Estimates, from a fitted model

For each compound: ML-estimated volume per atom V₀ [Å³]; ML-estimated shear modulus [gigapascals]; ML-estimated bulk modulus [GPa]; ML-estimated Debye characteristic temperature [K]
InNdO4 13.25, 64, 168, 416
CuC2O10H3 11.70, 9.5, 15.9, 279
Cs3PrF6 24.4, 10.4, 27.2, 175
Ho2P3H5O10 11.51, 26.3, 51, 373
Pr2Tl17 27.7, 10.4, 38.6, 103
SrSe0.6S0.4O4 13.90, 28.4, 63, 352
Tl2HgGeS4 25.2, 11.3, 28.2, 146
Rb3W2 46.3, 4.64, 10.4, 95.9
K2H6C4S2O7F6 12.71, 6.5, 13.0, 232
LiBa0.99Eu0.01H3 12.94, 34.0, 35.7, 407
DyCrTeO6 12.22, 78, 159, 483
In6S (No. 63) 27.0, 15.2, 38.0, 153
Rb2MgSi3Se8 28.6, 10.6, 20.8, 181
Be8TeAs2O16 10.26, 68, 117, 642
PrGaSe3 25.2, 26.1, 58, 233
Ho3Zr3O10F 12.89, 88, 167, 504
Ca13Bi8Cu4Pt4O37 13.57, 42.8, 96, 322
ScRh2Au 15.56, 77, 182, 317
YGa3Cd4O10 13.14, 40.7, 139, 359
V2O2.25S0.75 11.44, 74, 149, 506
BaFe2Si2O8 13.68, 39.6, 80, 429
Cr3I2Al2 22.1, 20.8, 36.3, 232
NaNiC3N3 15.11, 14.8, 27.6, 303
CoSeTe 18.94, 46.9, 86, 301
K4Nd21Se25 26.7, 28.2, 62, 221
Ca3FeN3 16.00, 44.0, 89, 447
YOsC 15.62, 81, 185, 341
GaAgPH6O5F 10.24, 15.5, 34.8, 317
CsV2O6 17.25, 17.6, 34.1, 272
Si0.75Ge0.25Se2 27.2, 12.3, 21.6, 194
K4MgZr2Fe3F20 14.23, 26.4, 58, 370
LiTi0.94Mn1.06O4 10.51, 57, 126, 557